Estimates, from a fitted model

compound | ML-estimated formation enthalpy [eV/atom]
CrH4O6Sr: -1.7
NaGe2: -0.13
OTe: -0.8
TbSbO$_4$: -2.7
Nb$_{1.91}$V$_{1.09}$O$_6$: -2.8
Be2Ge: -0.09
BiS$_{0.5}$Te$_{0.5}$I: -0.33
YSeS$_2$: -1.5
B$_2$SO$_2$: -1.9
Ta1.98Nb0.02N0.86: -0.9
La$_5$As$_3$: -1.3
Pr$_{0.92}$Tm$_{0.08}$ClO: -3.5
tetragonal CeSm$_4$ (#141): -0.04
LiTbO2 (Fm-3m): -3.2
BaZnSe$_2$: -1.6
In4C3: 0.56
PrPt3: -0.8
K$_2$C$_4$O$_9$: -1.7
TeBr2: -0.32
Fe$_{17}$Se$_{18}$: -0.35
Ti$_3$WC$_4$: -0.8
TbOF: -4.2
K$_2$N$_3$: -0.14
Er$_3$Zn$_2$Fe$_4$O$_3$F$_{15}$: -3.1